A fitted model's guesses for known or invented materials (not simulated directly).

When Sr2Ta2TeO10 (Pbca, no. 61) is calculated with ML-r2SCAN with spin–orbit coupling, the energy separation of the spin-split valence bands is 0.00 meV.
When Na2UTiO6 (R3) is calculated with ML-r2SCAN with spin–orbit coupling, the energy separation of the spin-split valence bands is 34.95 meV.